Estimated by a model fitted to DFT

* Cmcm LaRh(010) on I4/mcm Ni2B(101): ML-r2SCAN+rVV10 W_sep 3.06 J/m²
* NaCl (110) (Fm3̄m) deposited on BN (0001) (P6₃/mmc): ML-r2SCAN+rVV10 W_sep 0.23 J/m²
* IrO₂ (101) (P4₂/mnm) deposited on CsICl₂ (011̄2) (R3̄m): ML-r2SCAN+rVV10 (remark: this method failed a lab check: work of separation) W_sep 0.73 J/m²
* HgIn (011̄2) (R3̄m) deposited on SiO₂ (101̄0) (P3₂21): ML-r2SCAN+rVV10 (remark: this method failed a lab check: work of separation) W_sep 1.61 J/m²
* Bi (0001) (R3̄m) deposited on IrO₂ (100) (P4₂/mnm): ML-r2SCAN+rVV10 W_sep 0.95 J/m²
* MgB₂ (101̄0) (P6/mmm) deposited on W₅Si₃ (101) (I4/mcm): ML-r2SCAN+rVV10 W_sep 4.16 J/m²
* MgPd (110) (Pm3̄m) deposited on MoB₂ (101̄4) (R3̄m): ML-r2SCAN+rVV10 W_sep 2.61 J/m²
* Cmce Ga(001) on Pbam Y4C5(110): ML-r2SCAN+rVV10 W_sep 1.82 J/m²
* TiSi (210) (Pnma) deposited on W₅Si₃ (100) (I4/mcm): ML-r2SCAN+rVV10 W_sep 2.6 J/m²
* Ti₂AlC (0001) (P6₃/mmc) deposited on HgF₂ (111) (Fm3̄m): ML-r2SCAN+rVV10 (remark: this method failed a lab check: work of separation) W_sep 5.4 J/m²
* Pm-3m Ni3Ge(111) on P-3m1 CaMg2As2(0001): ML-r2SCAN+rVV10 (remark: this method failed a lab check: work of separation) W_sep 1.5 J/m²
* Ba₃SnO (100) (Pm3̄m) deposited on BaTiO₃ (100) (Amm2): ML-r2SCAN+rVV10 (remark: this method failed a lab check: work of separation) W_sep 2.75 J/m²
* Pnma ZrPtGe(101) on P63/mmc Ti2InN(0001): ML-r2SCAN+rVV10 W_sep 4.41 J/m²
* HfN (100) (Fm3̄m) deposited on WSi₂ (001) (I4/mmm): ML-r2SCAN+rVV10 W_sep 3.07 J/m²
* MgCu₂ (110) (Fd3̄m) deposited on TaNi₃ (001) (Pmmn): ML-r2SCAN+rVV10 W_sep 3.4 J/m²
* Sb (0001)/Mo-terminated rhombohedral MoB2-structured MoB₂ (0001) interface: ML-r2SCAN+rVV10 (remark: this method has passed no lab check, and failed one on pairs that react) W_sep 2.03 J/m²
* Hf (0001)/lithium niobate-structured LiNbO₃ (112̄0) interface: ML-r2SCAN+rVV10 (remark: this method failed a lab check: a work of adhesion's change between two substrates) W_sep 2.78 J/m²
* Im-3m V(110) on P-421c Pd4Se(001): ML-r2SCAN+rVV10 W_sep 4.81 J/m²
* ZrNi₃ (0001) (P6₃/mmc) deposited on InSe (0001) (P6₃/mmc): ML-r2SCAN+rVV10 (remark: this method failed a lab check: work of separation) W_sep 1.32 J/m²
* Sb (0001) (R3̄m) deposited on NaLuS₂ (0001) (R3̄m): ML-r2SCAN+rVV10 (remark: this method failed a lab check: work of separation) W_sep 0.33 J/m²
* Fm-3m CaS(100) on Cm B4C(010): ML-r2SCAN+rVV10 W_sep 1.1 J/m²
* Ta₂C (0001) (P3̄m1) deposited on Sr₃V₂O₈ (0001) (R3̄m): ML-r2SCAN+rVV10 (remark: this method failed a lab check: work of separation) W_sep 0.91 J/m²
* LaSF (101) (P4/nmm) deposited on PdP₂O₆ (210) (Pmna): ML-r2SCAN+rVV10 W_sep 2.1 J/m²
* RuAl (110)/V-terminated 211 MAX-structured V₂AlC (0001) interface: ML-r2SCAN+rVV10 (remark: this method has passed no lab check, and failed one on pairs that react) W_sep 5.22 J/m²
* I4/mmm TiGa3(001) on Cmc21 Bi2SiO5(110): ML-r2SCAN+rVV10 (remark: this method failed a lab check: work of separation) W_sep 1.88 J/m²
* Al (111)/monoclinic tungsten trioxide-structured WO₃ (1̄01) interface: ML-r2SCAN+rVV10 (remark: this method failed a lab check: a work of adhesion's change between two substrates) W_sep 1.18 J/m²
* MnIr (101) (P4/mmm) deposited on Ni₂Ge (101) (Pnma): ML-r2SCAN+rVV10 W_sep 3.67 J/m²
* R-3 CrI3(0001) on R-3m RbErO2(0001): ML-r2SCAN+rVV10 W_sep 0.28 J/m²
* Zn (0001)/fluorite-structured NiSi₂ (110) interface: ML-r2SCAN+rVV10 (remark: this method has passed no lab check, and failed one on pairs that react) W_sep 1.7 J/m²
* P-6m2 WN(10-10) on R-3m Ba2NF(10-14): ML-r2SCAN+rVV10 (remark: this method failed a lab check: work of separation) W_sep 1.12 J/m²
* YPt₃ (100) (Pm3̄m) deposited on Ac (100) (Fm3̄m): ML-r2SCAN+rVV10 W_sep 4.14 J/m²
* MgTe (101̄0) (P6₃mc) deposited on CdS (112̄0) (P6₃mc): ML-r2SCAN+rVV10 W_sep 0.54 J/m²